Machine-learning estimates, not calculations

At the surrogate r²SCAN+rVV10 level, a film of Pt$_3$Ge(211) on Hf(0001) shows an ideal work of separation (W$_{sep}$) of 5.2 J m-2. At the surrogate r²SCAN+rVV10 level, Ru(0001) on B-ended MoB2(0001) (rhombohedral MoB2 structure) (remark: this method has passed no lab check, and failed one on pairs that react) shows a separation work of 4.7 J m-2. According to surrogate r²SCAN+rVV10, a film of CdZnTe$_2$(100) [zincblende (110)] on BPO$_4$(100) has an ideal work of separation (W$_{sep}$) of 0.4 J m-2. At the surrogate r²SCAN+rVV10 level, a film of LaSF(001) on RuGa$_2$(001) shows an ideal work of separation (W$_{sep}$) of 1.2 J m-2.